# Properties predicted by machine learning for materials that may not exist (not simulated directly)

ML-r²SCAN run on VP3 (Pm-3m, cubic) finished: electron-phonon resistivity at 300 K = 30 micro-ohm cm
ML-GGA-PBEsol run on Hf5Te3 (P63/mcm) finished: electron-phonon resistivity at 300 K = 107 micro-ohm cm
ML-r²SCAN run on LuAu2Ge2 (I4/mmm, tetragonal) finished: electron-phonon resistivity at 300 K = 32 micro-ohm cm
ML-GGA-PBEsol run on HfTiN2 (P4/mmm) finished: electron-phonon resistivity at 300 K = 17 micro-ohm cm
ML-r²SCAN run on VCr3Mn2 (Cm, monoclinic) finished: electron-phonon resistivity at 300 K = 28 micro-ohm cm
ML-GGA-PBEsol run on RuIr2Sn7 (Pm-3n, cubic) finished: electron-phonon resistivity at 300 K = 45 micro-ohm cm
ML-r²SCAN run on Y3In2Sb3Te7 (R-3m, rhombohedral) finished: electron-phonon resistivity at 300 K = 107 micro-ohm cm
ML-r²SCAN run on AcReH9 (P6_3/mmc, hexagonal) finished: electron-phonon resistivity at 300 K = 78 micro-ohm cm